Estimates only: a machine-learned model predicted what each named method would give, and no value below is a calculation or measurement. Some random noise has been added.

If you need the binding energy (drop in energy from two distant neutral defects to one neutral pair) for a single Ag atom replacing Ga next to Sc substituting for Ga in GaN, ML-HSE06 gives 0.9 eV.
Evaluating the sequential binding energy (energy with which the preformed neutral cluster holds one further neutral interstitial) for Si containing an extra Ag atom between lattice sites attached to a vacancy decorated with two S on adjacent substitutional sites with ML-HSE06 gives 3.5 eV.
The dopant segregation energy that ML-r2SCAN assigns to the F interstitial where RhGe meets Si(001) (remark: an idealized interface) is about -1.6 eV.
At the ML-r2SCAN+rVV10 level, the work of separation after relaxation for Os(0001) bonded to W-ended WC(0001) (tungsten carbide structure) with H at an areal density of 8.0 nm^-2 in between (remark: this method has passed no lab check, and failed one on pairs that react) is about 4.4 J/m².
The work of separation after relaxation obtained with ML-r2SCAN for Sn(100) deposited over Cr at 1.17 monolayer coverage on rock salt-type KCl(001) (remark: not checked against measurements) is 0.0 J/m².
Our ML-r2SCAN estimate of the relaxed work of separation (cost per unit area of detaching the film, with the impurity on the more favourable face) for an interface holding 6.2e14 atoms/cm² of Al between Pd(001) and RuO2(101) (rutile structure) (remark: not checked against measurements) is 2.2 J/m2.
In the ML-HSE06 description of substitutional In on the Mo site immediately neighbouring Ca occupying one Mo site in monolayer MoS2, the pair binding strength (energy by which the neutral pair lies below its separate neutral constituents) is 1.12 eV.
We report the ML-HSE06 binding energy (neutral pair relative to its separate neutral parts, positive if bound) for the nearest-neighbour configuration of the In-on-Si substitution and interstitial Pt in SiGe, ordered as zinc blende (the real alloy is random) as 0.9 eV.
Evaluating the relaxed separation work (lower of the values for leaving the impurity on the film or on the substrate) for Cd(0001)/zinc blende-type SiC(110) with 10.0 Al atoms per square nanometre between film and substrate (remark: this method failed its lab check) with ML-r2SCAN+rVV10 gives about 1.3 J/m².
We report the ML-r2SCAN relaxed separation work (lower of the values for leaving the impurity on the film or on the substrate) for the Ir(001)-on-Al2O3(0001) (corundum structure) interface carrying an amount of H equivalent to 0.80 ML (remark: not checked against measurements) as about 0.5 J/m2.
The ML-r2SCAN value of the best-site segregation energy for ScGa (relaxed from COD 2310243) on SiGe(110) with Au at an interstitial site at the interface (remark: an idealized interface) is -2.38 eV.
For the Sn-on-Ge substitution and P occupying one Ge site on neighbouring sites in germanium, ML-HSE06 gives the binding energy (energy released when two neutral defects form a neutral pair) as about 0.18 eV.
As for one Pt atom in place of a host Si atom paired with Ru on the Si sublattice at nearest-neighbour distance in SiGe, ordered as zinc blende (the real alloy is random), the pair binding energy (neutral charge states, negative if unbound) with ML-HSE06 comes out at 0.1 eV.
The short answer is that the ML-HSE06 defect binding energy (pair and separate parts all uncharged, positive means bound) for a defect pair in SiGe, ordered as zinc blende (the real alloy is random) with vanadium on the Ge sublattice next to a single Al atom replacing Ge is 1.2 eV.
Evaluating the attachment energy (one extra neutral interstitial joining a neutral cluster, positive if bound) for the Mg4V cluster in silicon after capturing an interstitial B atom with ML-HSE06 gives 4.03 eV.
Next is the vacancy-dopant cluster In4V in Ge (Fd-3m) after capturing the Nb_i defect, where ML-HSE06 puts the trap binding energy (last interstitial only, all species neutral, positive if trapped) at 1.87 eV.
For the interface segregation energy (lowest-energy interface site minus semiconductor bulk site) for an interface between Ti2N and SiGe(001) containing one Cl atom in an interstitial position (remark: an idealized interface), the ML-r2SCAN value is -2.55 eV.
Our ML-r2SCAN estimate of the segregation energy (final minus initial energy as the dopant leaves the semiconductor interior for the best interface site) for the Al_Si substitutional defect in the interfacial region of Sc (hcp)/SiGe(110) (remark: an idealized interface) is about -0.85 eV.
